The following values are all machine-learning estimates of the named functional's results, rather than calculations or measurements. Some random noise has been added.

The estimated HSE06 hybrid DFT value of the cumulative binding energy for a complex of one vacancy and one N and two Se on adjoining lattice sites in diamond cubic Si (Fd-3m) (remark: all defects neutral) is 7.7 eV.
With estimated HSE06 hybrid DFT, the E_bind (energy cost of separating the pair) for neutral defects for a Mn(i)-Ru(i) pair in 4H-SiC is about 2.07 eV.
Q: What is the estimated HSE06 hybrid DFT E_bind (energy released on pairing) for neutral pair from neutral constituents for a complex of an interstitial Pt atom and Li replacing Sn (Pt_i–Li_Sn) in cassiterite (tin dioxide)? A: about 8.6 eV.
At the estimated r2SCAN meta-GGA level, the relaxed separation work (lower of the values for leaving the impurity on the film or on the substrate) for the Ag(001)/delafossite-structured PdCoO2(01-12) stack with O impurities at 4.6e14 cm⁻² between the layers (remark: not checked against measurements) is 1.1 J/m^2.
We report the estimated r2SCAN meta-GGA interfacial segregation energy (energy at the preferred interface site, taking the semiconductor interior as zero) for interstitial N at the interface that Si(100) forms with ZrNi2Si2 (remark: an idealized interface) as -2.2 eV.
[estimated HSE06 hybrid DFT] The sequential binding energy (energy with which the preformed neutral cluster holds one further neutral interstitial) for interstitial Co added to the dopant-decorated vacancy Al4V in diamond-cubic Ge is about 2.0 eV.
With exchange and correlation described by estimated r2SCAN meta-GGA, the relaxed work of adhesion for the Ir(111)-on-rock salt-structured KCl(001) interface carrying 1.1e15 atoms/cm² of O (remark: not checked against measurements) is 0.0 J/m^2.
The entry for a Li–Ni defect pair (Li_i–Ni_Cu) in dicopper oxide (Pn-3m) records the estimated HSE06 hybrid DFT binding energy of the complex (neutral pair from neutral constituents, positive means attraction) as about 0.8 eV.
Based on estimated HSE06 hybrid DFT, the association energy for neutral pair from neutral constituents (positive = bound) for Y on Ge's site next to interstitial Zr in zinc-blende SiGe (F-43m, an ordered alloy) is estimated at 2.2 eV.
As for the Pd–O complex (PdC–OC) in cubic C (Fd$\bar{3}$m), the binding energy of the complex (neutral pair from neutral constituents, energy cost of separating the pair) with estimated HSE06 hybrid DFT comes out at 6.0 eV.
The association energy (energy released on pairing, with all species neutral) that estimated HSE06 hybrid DFT assigns to the centre in single-layer MoTe2 resulting from the capture of the Fe adatom by a vacant Te site is 0.6 eV.
According to estimated HSE06 hybrid DFT, the pair binding energy (positive = bound) for neutral defects for the zinc–magnesium complex (Zn_Ce–Mg_Ce) in ceria (ceric oxide) equals 0.79 eV.
Estimated HSE06 hybrid DFT | the defect in diamond-cubic Ge (Fd-3m) made by adding an interstitial Pd atom to a single S3V defect | attachment energy (one extra neutral interstitial joining a neutral cluster, positive if bound) | 1.9 eV
Result for TiPdGe on Si(100) with an extra vanadium atom between lattice sites at the interface (remark: an idealized interface), estimated r2SCAN meta-GGA level, segregation energy (final minus initial energy as the dopant leaves the semiconductor interior for the best interface site): about -2.3 eV.
System: the TaIr3 (relaxed from COD 1538001)/Si(100) heterointerface hosting the Sb-on-Si substitution (remark: an idealized interface); functional: estimated r2SCAN meta-GGA; best-site segregation energy (interface minus semiconductor interior): -0.26 eV.
Entry for substitutional C on the Si site at the interface of Ca on Si(100) (remark: an idealized interface): estimated r2SCAN meta-GGA bulk-to-interface segregation energy = -0.5 eV.
Density functional theory with estimated HSE06 hybrid DFT puts the sequential binding energy (energy with which the preformed neutral cluster holds one further neutral interstitial) for interstitial Au attached to a vacancy decorated with three Si on adjacent substitutional sites in diamond-cubic Ge (Fd-3m) at 5.22 eV.
In estimated r²SCAN+rVV10, the film-substrate work of separation (including relaxation, with the impurity remaining on the surface where it is more stable) associated with the NiAl(110)/TiO2-ended cubic perovskite-structured SrTiO3(001) boundary decorated with 2.2e14 B atoms per square centimetre (remark: this method failed a lab check: a work of adhesion's change between two substrates) is 1.6 J/m^2.
